Output of a DFT surrogate for materials that may not exist

Q: What does ML-r2SCAN meta-GGA give for triclinic Ca2Be3TeF8 [P-1] (remark: without LO-TO splitting)?
A: The top optical phonon is 882 cm⁻¹.

Task: estimate the ML-r2SCAN+D3 result for amorphous Si28Ga12As10Se50 (remark: a learned potential made the glass).
Answer: estimated gap without tail states 1.9 eV

Q: What does ML-r2SCAN meta-GGA give for Ir9NiMg5Te2 [I4mm]?
A: The estimated band gap is 0.0 eV.

Q: What does an ML model of a dielectric-dependent hybrid + spin-orbit coupling give for the interface of β-Al0.5In0.25Ga1.25O3 with β-(AlxGa1−x)2O3 (x = 0.375), strained to β-In0.25Ga1.75O3 (010) (remark: this method failed a lab check)?
A: The electron barrier from the first layer into the second is 0.5 eV.